Calculated results with some random noise added

Q: What does approximate DFT-HSE06 give for interstitial H next to interstitial O in beta-Si3N4 [P63/m] (remark: the host may rearrange around O_i(-2))?
A: The association energy for H_{i}′ + O_{i}′′ → (H_{i}–O_{i})′′′ (positive if bound) is -0.68 eV.

Q: What does approximate DFT-HSE06 give for a nitrogen–hafnium defect pair (N_{O}–Hf_{Y}) in cubic yttria?
A: The association energy for neutral pair from neutral constituents (positive if bound) is 3.13 eV.